Machine-learning estimates, not calculations

Calculations on a complex of substitutional iron on the aluminum sublattice and an extra, interstitial nickel atom in α-Al2O3 with ML-HSE06 (remark: shallow levels aren't counted) yield a transition level below conduction band (-1/-2) of 0.82 eV.
With estimated HSE06, we obtain for Mn at an interstitial site next to an interstitial N atom in monoclinic HfO2 (remark: shallow levels aren't counted) a +4/+3 transition level relative to the CBM (downward) of 4.32 eV.
Calculations on Sn occupying one Si site adjacent to one Cr atom in an interstitial position in α-quartz SiO2 with estimated HSE06 (remark: shallow levels aren't counted) yield a -1/-2 level below the conduction band minimum of 0.3 eV.
Calculations on the Zr_Ge-V_Ge complex in rutile GeO2 with ML-HSE06 (remark: shallow levels aren't counted) yield a transition level below conduction band (+1/0) of 3.57 eV.